Estimated by a model fitted to DFT

{"formula": "film of orthorhombic Pd7Se4(010) on hexagonal Ti2InN(0001)", "xc": "ML-r2SCAN+rVV10", "interfacial work of separation [J/m²]": 4.23}